Estimates, from a fitted model

For each compound: ML-estimated bulk modulus B [GPa]; ML-estimated Debye temperature θ_D [K]; ML-estimated enthalpy of formation [eV per atom]
V2InC: 170, 477, -0.38
Ti0.59V0.41 [Im-3m]: 120, 281, -0.02
MgCrO3: 160, 633, -2.49
Ti6MnSiC4: 180, 685, -0.85
SnTi0.9P0.1O3 [P4mm]: 33, 315, -2.51
DyNdS3 [Pnma]: 80, 288, -2.35
LiPr2HO3: 100, 413, -2.81
Ca(BrO3)2 [Pa-3]: 32, 284, -0.78
Yb2Ti1.9Zr0.1O7: 200, 530, -3.57
Zn0.96Be0.04Te: 52, 229, -0.59
Ca5Rh: 25, 220, -0.21
GaSn4O8: 100, 365, -1.81
Tb2Ti3Sn2O13: 170, 514, -3.08
Ni0.88Al0.12: 180, 451, -0.22
CdSnSb2: 48, 197, -0.05
sulfur monoxide: 9, 205, -0.85